crystal & space group & theory & incompressibility [GPa] \\
\hline
CrRa$_2$SbO$_6$ & Fm-3m & ML-r2SCAN+U & 156 \\